Estimates for ideal, clean interfaces

Within ML-predicted r²SCAN+rVV10, CaSnO3(010) (Pnma) with a V(110) (Im-3m) overlayer (remark: this method failed a lab check: work of separation) is found to have a work of separation of 4.9 J/m².

Within ML-predicted r²SCAN+rVV10, Ge2As2Te5(0001) (P-3m1) with a Ni(111) (Fm-3m) overlayer (remark: this method failed a lab check: work of separation) is found to have a work of separation of 1.7 J/m².

Within ML-predicted r²SCAN+rVV10, HgIn(10-14) (R-3m) with a TiC(100) (Fm-3m) overlayer is found to have a work of separation of 1.3 J/m².

P63/mmc Be(0001) on Fddd RuAl2(001) was studied in ML-predicted r²SCAN+rVV10 (remark: this method failed a lab check: work of separation), where its work of separation equals 3.1 J/m².

Within ML-predicted r²SCAN+rVV10, Cu2ZnGeSe4(001) (I-42m) with a Cu3NbS4(100) (P-43m) overlayer is found to have a work of separation of 1 J/m².

Within ML-predicted r²SCAN+rVV10, WC(10-10) (P-6m2) with a Nd(0001) (P6_3/mmc) overlayer is found to have a work of separation of 3.7 J/m².

Within ML-predicted r²SCAN+rVV10, I4/mmm Pa(110) on I41/amd TaBO4(100) (remark: this method failed a lab check: work of separation) is found to have a work of separation of 2.7 J/m².

ScVO4(101) (I4_1/amd) with a CuAlO2(10-10) (P6_3/mmc) overlayer was studied in ML-predicted r²SCAN+rVV10, where its work of separation equals 1.1 J/m².

Within ML-predicted r²SCAN+rVV10, AgBr(111) (Fm-3m) with an Y2C3(110) (I-43d) overlayer (remark: this method failed a lab check: work of separation) is found to have a work of separation of 2.1 J/m².

Ge(110) (Fd-3m) with a NaBr(100) (Fm-3m) overlayer was studied in ML-predicted r²SCAN+rVV10, where its work of separation equals 0.2 J/m².

Within ML-predicted r²SCAN+rVV10, OsAl2(001) (I4/mmm) with a V3Sb(100) (Pm-3n) overlayer (remark: this method failed a lab check: work of separation) is found to have a work of separation of 3.3 J/m².

TlF3(101) (Pnma) with a Fe(100) (Im-3m) overlayer was studied in ML-predicted r²SCAN+rVV10 (remark: this method failed a lab check: work of separation), where its work of separation equals 3.3 J/m².

Within ML-predicted r²SCAN+rVV10, ScPt3(100) (Pm-3m) with a CrB4(101) (Pnnm) overlayer is found to have a work of separation of 4.4 J/m².

LaNi2(100) (Fd-3m) with an YRh2(110) (Fd-3m) overlayer was studied in ML-predicted r²SCAN+rVV10, where its work of separation equals 3.2 J/m².

Sn(110) (I4_1/amd) with a Ni2B(110) (I4/mcm) overlayer was studied in ML-predicted r²SCAN+rVV10, where its work of separation equals 3.4 J/m².

La2O2Se(0001) (P-3m1) with a SrCl2(111) (Fm-3m) overlayer was studied in ML-predicted r²SCAN+rVV10, where its work of separation equals 0.3 J/m².